Compound	Symmetry	Functional	Elastic constant (C11) [GPa]
LaAl4Si3	C2/m	ML-DFT (r2SCAN)	134
Ir3Mo2F8	Cmc21	ML-r2SCAN+U+rVV10	84
Pd5InGa2	I4/mcm	ML-DFT (r2SCAN)	214
monoclinic double perovskite Sr2MnTeO6	-	ML-r2SCAN+U	214
YbIrGa2	Cmcm	ML-DFT (r2SCAN)	136
monoclinic Ag2InSbTe4	P2/m	ML-r2SCAN+rVV10	83
tetragonal Re3Ni5B7W2O32	P42nm	ML-r2SCAN+U and HSE06	224
cubic Ru15Si4	I-43d	ML-DFT (r2SCAN)	430